ML estimates for possibly hypothetical materials (not first-principles results):

[ML-HSE06 hybrid DFT] AlTiTaO6 (P42nm): predicted E_g = 3.6 eV
[ML-HSE06 hybrid DFT] monoclinic MgMoO4 (P2_1/m, No. 11): predicted E_g = 4.8 eV
[ML-HSE06 hybrid DFT] monoclinic ordered Mg0.25Hg0.75O (C2, No. 5): predicted E_g = 2.6 eV
[ML-HSE06 hybrid DFT] triclinic InNa2SbSe4 (P-1, No. 2): predicted E_g = 1.6 eV
[ML-G0W0 with spin-orbit coupling] tetragonal Ca4MgSe5 (I-4, No. 82): predicted E_g = 4.7 eV
[ML-HSE06 hybrid DFT] SbB3O6 (Cmc21): predicted E_g = 5.4 eV
[ML-HSE06 hybrid DFT] orthorhombic Br2O2U (Pnma, No. 62): predicted E_g = 2.7 eV
[ML-DD-r2SCANH with spin-orbit coupling] orthorhombic Cu3RbS5Y2 (Cmcm, No. 63): predicted E_g = 2.6 eV